Rough figures, taken from calculations and perturbed at random

1. monoclinic ZrO2, complex of N in place of one O atom and Si at a Zr site: approximate HSE06 (remark: the host may rearrange around N_O–Si_Zr(+7); N_O–Si_Zr(+7) may not be converged; N_O–Si_Zr(+5) can rearrange into a lower defect; N_O–Si_Zr(+5) may not be converged) transition level above valence band (+7/+5) 0.36 eV
2. Hf0.5Zr0.5O2 in hafnia's polar orthorhombic form, with Hf and Zr in alternate (001) planes, nearest-neighbour pair of one F atom in place of a host O atom and one Sc atom in place of a host Hf atom: approximate HSE06 transition level below conduction band (+1/0) 5.41 eV
3. HfSiO4 (space group I41/amd), complex of P on the Si sublattice and Ti on the Hf sublattice at nearest-neighbour separation: approximate HSE06 (+1/0) level measured from the valence band maximum 3.13 eV
4. 4H-SiC, S on C's site next to Si on C's site: approximate HSE06 Fermi-level-dependent binding energy at the conduction band's bottom -0.09 eV
5. zinc-blende GaP (space group F-43m), N on the P sublattice next to the O-on-P substitution: approximate HSE06 neutral complex dissociation energy -0.27 eV
6. InGaZnO4 (space group P2/m), migration of interstitial Al, ordered crystalline, charge +3: approximate HSE06 (remark: r2SCAN's barrier changed by +0.46 eV from the smaller supercell to the larger, so it may not be converged in the cell's size; In r2SCAN a form with the displaced host atom further from the guest, or the host further rearranged, lies up to 0.2 eV below the lowest compact form) kinetic barrier to long-range diffusion (along [0 1 0]) 1.25 eV
7. 2H-WS2 (space group P63/mmc), Mo_W-O_S complex: approximate HSE06 binding energy of the pair in charge state 0 -0.08 eV
8. monoclinic HfO2 (space group P21/c), Ti on Hf's site next to interstitial N: approximate HSE06 (remark: Ti_Hf–N_i can rearrange into a lower defect; N_i can rearrange into a lower defect) equilibrium binding energy at mid-gap 0.24 eV
9. cubic Y2O3 (space group Ia-3), single Al atom replacing Y paired with a single Hf atom replacing Y at nearest-neighbour distance: approximate HSE06 +2/+1 level, VBM-referenced 0.11 eV
10. Al2O3, Cl on the O site paired with a O vacancy in the +3 charge state, θ-phase: approximate HSE06 migration barrier (along [0 1 0]) 2.52 eV
11. Si (space group Fd-3m), Cu_i in charge state 0, diamond-cubic, unpaired electrons: 1: approximate r2SCAN (remark: At the lowest form or the saddle a carrier is only weakly bound, and spreads over much of the supercell) long-range migration barrier (in all three dimensions) 0.15 eV
12. rutile SnO2, nearest-neighbour pair of one N atom in place of a host O atom and In substituting for Sn: approximate HSE06 binding energy evaluated at mid-gap 0.1 eV